The following values are all machine-learning estimates of the named functional's results, rather than calculations or measurements. Some random noise has been added.

Applied to the Sn(100)/ZrSiO4(101) (zircon structure) stack with Zr at 1.10 monolayer coverage between the layers (remark: this method failed a lab check: a work of adhesion's change between two substrates), estimated r2SCAN+rVV10 gives the relaxed separation energy per unit area as 2.23 J/m2.
The estimated r2SCAN+rVV10 prediction for the relaxed film-substrate work of separation of the In(101)/N-ended TaN(0001) (tungsten carbide structure) interface with N impurities at 6.0e14 cm⁻² (remark: this method has passed no lab check, and failed one on pairs that react) is 1.8 J/m².
The estimated HSE06 prediction for the defect-defect binding energy of BeO containing Bi occupying one O site and the Se_O substitutional defect as nearest neighbours (remark: all defects neutral) is 0.50 eV.
The entry for one Na atom in an interstitial position bound to a vacancy with one Al on neighbouring lattice sites in silicon (remark: all defects neutral) records the estimated HSE06 interstitial-to-cluster binding energy as about 1.7 eV.
The short answer is that the estimated r2SCAN interface segregation energy (lowest-energy interface site minus semiconductor bulk site) for the TiAl3/Ge(111) interface with interstitial C (remark: an idealized interface) is about -3.04 eV.
The estimated HSE06 value of the association energy (energy released on pairing, with all species neutral) for Ni occupying one W site paired with As occupying one Se site at nearest-neighbour distance in monolayer WSe2 is 1.4 eV.
Next is CoAl(110) on rutile-type TiO2(101) with 8.0 atoms of O per square nanometre trapped beneath the film (remark: this method failed a lab check: a work of adhesion's change between two substrates), where estimated r2SCAN+rVV10 puts the separation energy per unit area (after relaxation, impurity kept on the side that minimizes the energy) at about 1.4 J/m².
For an interstitial Na atom at the boundary between Si(001) and a film of ScPd2Ga (relaxed from COD 1523491) (remark: an idealized interface), the estimated r2SCAN minimum segregation energy (interface minus semiconductor interior, at the most favourable site) is about -1.3 eV.
